Estimates from a network trained on simulations for materials that may not exist (not first-principles results):

Compound	Space group	Method	Remark	Estimated Eg [eV]
Br9 Cs3 Sn1 Sr2	P-3m1, trigonal	ML-HSE	-	4.05
Cd1 Gd1 O6 Sb1 Zn1	Cmc21, orthorhombic	ML-HSE	-	3.25
Na3KTc2O8	C2/m	ML-HSE	-	1.49
Ba1 Co1 Si1	P4/nmm, tetragonal	ML-HSE	-	0.00
Tl2VSe2F	P21/m	ML-HSE	-	0.78
Ba4 Se3	R-3m, rhombohedral	ML-HSE	-	0.00
Nd2 O5 Os1	I4/m, tetragonal	ML-HSE	4f levels left out	1.65
La3 Mo2 Se1	P-6m2, hexagonal	ML-HSE	-	0.00
Ag2 As2 Dy1 Ni2 S9	P1, triclinic	ML-HSE	4f levels left out	1.24
Cu1 Na7 O16 S4	P2/m, monoclinic	ML-HSE	-	4.47
Cd1 I4 Li2	P-1, triclinic	ML-HSE	-	3.86
PbHf2O5	P21/c	ML-HSE	-	3.88
Bi2 Hg3 P4	P-1, triclinic	ML-HSE	-	0.15
Rh1 Se4 Ta2	C2/m, monoclinic	ML-HSE	-	0.00
Ge16 Mg15 P32 Sn1	P-4, tetragonal	ML-HSE	-	0.69
ordered BaTe0.8S0.2	P-3m1, trigonal	ML-DD-RSH-CAM with spin-orbit coupling	-	2.62